Compound & Symmetry & Functional & Interband ε2 (2 eV) \\
\hline
Y$_{7}$TiAlZnRu$_{5}$ & R3m, No. 160 & ML-r²SCAN & 18.4 \\
MgPtNi$_{2}$ & Imm2, No. 44 & ML-r²SCAN & 20.0 \\
CaHfO & P3m1, No. 156 & ML-r²SCAN & 10.3 \\
Mn2Cr4Co9Pd9 & P4/nmm & ML-r²SCAN & 22.8 \\
ZrNi$_{5}$Cu$_{7}$ & Imm2, No. 44 & ML-r²SCAN & 20.3 \\
Sc$_{5}$Ni$_{4}$Rh & P4/mmm, No. 123 & ML-r²SCAN & 6.47 \\
Sc$_{12}$Ag$_{3}$Si & Pmmm, No. 47 & ML-r²SCAN & 14.7 \\
Pd$_{8}$Sb$_{2}$As & Pmmn, No. 59 & ML-r²SCAN & 16.6 \\